Estimates, from a fitted model

The ML-estimated characteristic Debye temperature of PrFe7O12 has a value of 604 K.